ML-r2SCAN predicts that NiAs-type CoAs has a bulk modulus B_0 of 161 GPa.
ML-r2SCAN+rVV10 gives Br12 C12 Cs2 (space group R3̄) an average electron effective mass of 1.18 m0.
ML-r2SCAN predicts that Gd2 Hg1 O4 (space group C2/m) has a direction-averaged phonon thermal conductivity of the isotopically pure crystal at 300 K from the Boltzmann transport equation with r2SCAN of 5.1 W/m·K.
ML-r2SCAN gives In2 O5 Ti1 (space group Pnma) a static k value of 22.8.
ML-r2SCAN+rVV10 with HSE06 band edges predicts that a S-on-Hg antisite defect (S_Hg) in Cd1 Hg1 S2 (space group Pna2₁) (in the growth that favours it most) (remark: further charges may be stable) has a formation energy with the Fermi level at midgap of 1.73 eV.
an ML model of the study of adsorption in HSE06 (starting from r2SCAN's structures) gives C1 Ti1 (111) (space group Fm3̄m) a N adsorption energy (HSE06) of -1.32 eV.
ML-r2SCAN with HSE06's shift predicts that amorphous Nb₀.₇₄Ga₀.₀₆Se₀.₂ (remark: a learned potential made the glass; this method failed a lab check) has an estimated Tauc gap of 2.74 eV.
ML-r2SCAN predicts that the (001) surface of Ni2Pt3 (space group P4/mmm) has a surface energy σ of 1.94 J/m^2.
ML-r2SCAN predicts that the Zn₃Au/a-HfO₂ interface, interfacial oxygen 7 nm⁻² (remark: a learned potential made the glass) has an ideal work of separation with unrelaxed surfaces of 3.67 J/m^2.
ML-HSE06+SOC predicts that In0.625Al0.375P/Si0.5Ge0.5 on GaAs(001) (remark: this method failed a lab check) has a valence band offset (first layer relative to the second layer) of -0.78 eV.
ML-r2SCAN gives Rh6Sn5Br2 (space group P-62m) a resistivity ρ at 300 K of 39.2 μΩ cm.
ML-r2SCAN+rVV10 predicts that the Fm3̄m Rb₂TeCl₆ (100)/Fd3̄m Ca₂Ta₂O₇ (100) interface (remark: this method failed a lab check) has an ideal work of separation of 0.53 J/m^2.
ML-r2SCAN+rVV10 gives As1 Rb1 Sn1 (space group P3̄m1) a shear modulus G of 18.3 GPa.
ML-r2SCAN predicts that N2 O2 Sc2 Ti1 (space group P6₃/mmc) (at 300 K) has an isotopically pure lattice thermal conductivity of 10.1 W/m·K.
ML-r2SCAN predicts that Ag1 Au1 Pd1 Se4 Si1 (100) (space group Iba2) has an E_vac − E_VBM of 5.55 eV.
ML-r2SCAN gives Br5 F1 Lu2 (space group F222) a ΔE_f of -2.43 eV per atom.
ML-r2SCAN predicts that Ni1 Pd2 Sc3 (0001) (space group P3̄m1) has a WF of 3.19 eV.
ML-r2SCAN+rVV10 gives Cd3 Cu1 (space group P6̄m2) a bulk modulus B_0 of 81 GPa.
ML-r2SCAN with HSE06 band edges predicts that a TiPdGe/GaN (101̄0) Schottky junction (remark: this method failed a lab check) has a barrier height Φ_Bn of 0.69 eV.
ML-HSE06 predicts that Ca1 Ge2 Mn2 O10 (space group Fddd) has an estimated E_g of 1.48 eV.
ML-r2SCAN gives N4 Si3 (space group C2) a direction-averaged phonon thermal conductivity of the isotopically pure crystal at 300 K from the Boltzmann transport equation with r2SCAN of 161 W/m·K.
ML-r2SCAN gives CdNi on amorphous ZrO2 with 7 O/nm² between them (remark: a learned potential made the glass) an ideal work of separation with unrelaxed surfaces of 2.76 J/m^2.
ML-G0W0 with spin-orbit coupling gives Be1 Cu2 S4 Si1 (space group P4̄2m) an estimated E_g of 2.28 eV.
ML-r2SCAN and r2SCAN+rVV10 gives Cd2 Hg1 Se4 Zn1 (space group Pc) a static k value of 12.1.
ML-GW (G0W0@r2SCAN) gives Rb4 S5 W1 (space group P2₁/m) an estimated E_g of 2.20 eV.
an ML model of a dielectric-dependent hybrid+SOC predicts that the BiScO₃/CaSnO₃ heterojunction grown on SrHf₀.₅Ti₀.₅O₃(001) (remark: this method failed a lab check) has a conduction band offset (second layer relative to the first layer) of -0.26 eV.
ML-r2SCAN+rVV10 predicts that the Fm3̄m KCl (100)/F4̄3m GaN (110) interface (remark: this method failed a lab check) has an ideal work of separation of 0.47 J/m^2.
ML-r2SCAN gives Ir12 P7 Y2 (space group P3̄) a bulk modulus B_0 of 250 GPa.
ML-HSE06+SOC gives the Ge/ZnSeTe (12.5% Te) heterojunction grown on Ge(110) (remark: this method failed a lab check) a valence band offset (first layer relative to the second layer) of 1.29 eV.
ML-HSE06+SOC predicts that the Al₀.₇₅Ga₀.₂₅As₀.₅P₀.₅/In₀.₁₂₅Al₀.₇₅Ga₀.₁₂₅P₀.₈₁₂₅Sb₀.₁₈₇₅ heterojunction grown on GaSb(110) (remark: this method failed a lab check) has a valence band offset (first layer relative to the second layer) of -0.11 eV.
ML-r2SCAN and r2SCAN+rVV10 gives Ga1 K1 Te2 (space group I4/mcm) a clamped-ion dielectric permittivity ε(∞) of 6.83.
ML-r2SCAN predicts that amorphous Nb₀.₁₄As₀.₁Se₀.₇₆ (remark: a learned potential made the glass) has an ε(0) of 12.0.